# Properties predicted by machine learning for known or invented materials

## BaCuTi2Sn intermetallic in #107
ML-r²SCAN results
least unscreened plasma energy over polarisations: 1.3 eV

## SrCuTe2Se4 in #121
ML-r2SCAN+rVV10 results
least unscreened plasma energy over polarisations: 2.4 eV